crystal & symmetry & case & functional & remark & result \\
\hline
Ta8InCo2Sn & P4/mcc & - & ML-DFT (r2SCAN) & - & formation energy -0.04 eV per atom \\
orthorhombic Y$_{3}$Ge$_{5}$(010)/orthorhombic InS(010) stack, lattice match 2 & - & - & ML-r2SCAN+rVV10 & this method failed a lab check & work of separation 1.42 J/m² \\
Cu$_{3}$Co$_{31}$FeCa$_{9}$ & Pm & cobalt vacancy migration, path: the easiest & ML-r2SCAN on a learned potential's paths & - & migration barrier 1.02 eV \\
germanium monoxide (GeO) & Pca2$_{1}$ & N$_{\mathrm{O}}$ & ML-hybrid DFT (HSE06) & further charges may be stable & transition level above valence band (0/-1) 0.42 eV \\